Surrogate-model predictions

| Compound | Method | Remark | Work of separation [J/m²] |
|---|---|---|---|
| Im-3m Fe(110) on P213 CoSi(110) | ML-estimated r2SCAN+rVV10 | - | 3.96 |
| Fdd2 Y3Ge5(001) on P63/mmc Cd(10-10) | ML-estimated r2SCAN+rVV10 | - | 1.33 |
| Os(0001) on V2O5(001) (shcherbinaite structure) | ML-estimated r2SCAN+rVV10 | this method failed a lab check: a work of adhesion's change between two substrates | 1.09 |
| Fm-3m YH2(111) on I41/amd Sn(110) | ML-estimated r2SCAN+rVV10 | - | 1.37 |
| MgF₂(100) [P4₂/mnm] deposited on CaBr₂(110) [Pnnm] | ML-estimated r2SCAN+rVV10 | - | 0.56 |
| ScPt₃(100) [Pm3̄m] deposited on Mo₃Ge(100) [Pm3̄n] | ML-estimated r2SCAN+rVV10 | - | 4.09 |
| KMgF₃(100) [Pm3̄m] deposited on Pr₂O₂S(011̄1) [P3̄m1] | ML-estimated r2SCAN+rVV10 | - | 0.86 |
| PbCl₂(001) [Pnma] deposited on FeGa₃(111) [P4₂/mnm] | ML-estimated r2SCAN+rVV10 | - | 0.72 |
| Li(110) [Im3̄m] deposited on YZn(110) [Pm3̄m] | ML-estimated r2SCAN+rVV10 | - | 1.49 |
| K₂SnCl₆(100) [Fm3̄m] deposited on Ag₂BaGeS₄(001) [I4̄2m] | ML-estimated r2SCAN+rVV10 | - | 0.34 |
| P4/mmm PdHg(101) on I4/mmm TiAl3(101) | ML-estimated r2SCAN+rVV10 | - | 2.82 |
| PbTi₃O₇(100) [P2₁/m] deposited on CaGeN₂(110) [I4̄2d] | ML-estimated r2SCAN+rVV10 | - | 1.39 |
| YSb(100) [Fm3̄m] deposited on PtGe₂(010) [Pnnm] | ML-estimated r2SCAN+rVV10 | - | 1.18 |
| Ir(111) [Fm3̄m] deposited on TiH₂(101) [I4/mmm] | ML-estimated r2SCAN+rVV10 | - | 3.75 |
| Pm-3m RuAl(100) on P6222 CrSi2(10-10) | ML-estimated r2SCAN+rVV10 | this method failed a lab check: work of separation | 6.12 |
| Nb(110) [Im3̄m] deposited on W₂C(111) [Pbcn] | ML-estimated r2SCAN+rVV10 | - | 4.7 |